Machine-learning estimates, not calculations

Crystal & Functional & Remark & Work of separation [J/m²] \\
\hline
Ni₃S₂(10-11) on a PdCoO₂(0001) substrate & estimated r2SCAN+rVV10 & - & 3.3 \\
Pb(111)/RuO₂(100) interface & estimated r2SCAN+rVV10 & this method has passed no lab check, and failed one on pairs that react & 1.1 \\
ZrAl₃(001) on a tetragonal PbTiO₃(100) substrate & estimated r2SCAN+rVV10 & this method failed a lab check: work of separation & 2.2 \\
Al₃Sc(111)/La₂O₃(0001) interface & estimated r2SCAN+rVV10 & this method failed a lab check: a work of adhesion's change between two substrates & 1.2 \\
Fm-3m Tl2PtCl6(111) on R-3m TlErS2(0001) & estimated r2SCAN+rVV10 & - & 0.2 \\
PdTe(0001) on an YGe₃(001) substrate & estimated r2SCAN+rVV10 & - & 2.5 \\
YCo₅(11-21) on a BaPd(010) substrate & estimated r2SCAN+rVV10 & - & 2 \\
Co₂FeAl(110) on a cubic PbTiO₃(100) substrate & estimated r2SCAN+rVV10 & this method failed a lab check: work of separation & 1.6 \\
MgAl₂O₄(110) on an orthorhombic BaTiO₃(010) substrate & estimated r2SCAN+rVV10 & - & 2.7 \\
Ti₅Al₂C₃(0001) on a Pt₂Si(100) substrate & estimated r2SCAN+rVV10 & - & 4.6 \\
I41md TaAs(103) on Fm-3m Li2Te(111) & estimated r2SCAN+rVV10 & this method failed a lab check: work of separation & 0.5 \\
Ir(111) on a Rh₂P(100) substrate & estimated r2SCAN+rVV10 & - & 4.9 \\
RhSi(110) on a BaPd(010) substrate & estimated r2SCAN+rVV10 & - & 1.9 \\
P63/mmc Re(0001) on P63mc ZnS(0001)B & estimated r2SCAN+rVV10 & this method failed a lab check: work of separation & 2.5 \\
P42/mnm Ti2N(111) on P-3m1 PdTe2(0001) & estimated r2SCAN+rVV10 & - & 2.6 \\
BaZrO₃(110) on a TaRuSb(110) substrate & estimated r2SCAN+rVV10 & - & 2.4 \\
Fm-3m TaC(100) on I4/mcm Ba3SiO5(001) & estimated r2SCAN+rVV10 & this method failed a lab check: work of separation & 1.3 \\
P4/mmm TiAl(001) on P63/mmc InSe(0001) & estimated r2SCAN+rVV10 & this method failed a lab check: work of separation & 2.7 \\
Cu₃Au(111)/CaTiO₃(001) interface & estimated r2SCAN+rVV10 & this method failed a lab check: a work of adhesion's change between two substrates & 0.9 \\
NiSi(011) on a ScAlCO(01-12) substrate & estimated r2SCAN+rVV10 & this method failed a lab check: work of separation & 1.7 \\
FeS₂(100) on a Cs₂TeCl₆(100) substrate & estimated r2SCAN+rVV10 & - & 0.2 \\
YN(100) on a CaGeN₂(001) substrate & estimated r2SCAN+rVV10 & - & 1 \\
Cu(110) on a ScAlO₃(100) substrate & estimated r2SCAN+rVV10 & this method failed a lab check: work of separation & 1.4 \\
LuRh₂(110) on a CaCl₂(110) substrate & estimated r2SCAN+rVV10 & this method failed a lab check: work of separation & 0.8 \\
CoSi(100) on an Ar(111) substrate & estimated r2SCAN+rVV10 & this method failed a lab check: work of separation & 0.2 \\
PdGa(110) on a Rb₂Se(110) substrate & estimated r2SCAN+rVV10 & this method failed a lab check: work of separation & 0.8 \\
Pnma YScO3(001) on Pnma YCrO3(001) & estimated r2SCAN+rVV10 & - & 3.5 \\
DyNiSb(110) on a SiC(110) [F-43m] substrate & estimated r2SCAN+rVV10 & - & 2.6 \\
I-43m Ca4Al6O13(100) on P4/nmm LaOF(001) & estimated r2SCAN+rVV10 & - & 0.8 \\
ZrMo₂(100) on a Ru₇B₃(0001) substrate & estimated r2SCAN+rVV10 & - & 5.2 \\
cubic HfO₂(110) on a NaNO₃(10-11) substrate & estimated r2SCAN+rVV10 & - & 0.9 \\
Cs₂O(10-14) on a GaAs(100) substrate & estimated r2SCAN+rVV10 & - & 1.1 \\